monoclinic H2CdSi2S6 [Cc] by ML-r2SCAN shifted to the HSE06 gap → Abbe value 22
monoclinic Ca7V3Co7Sb7O39 [C2/c] by ML-r2SCAN+U shifted to the HSE06 gap → Abbe value 24
trigonal KLiPuI6 [P-31c] by ML-r2SCAN+rVV10 shifted to the HSE06 gap → Abbe value 8
triclinic C22H10Cl6 [P-1] by ML-r2SCAN+rVV10 shifted to the HSE06 gap → Abbe value 13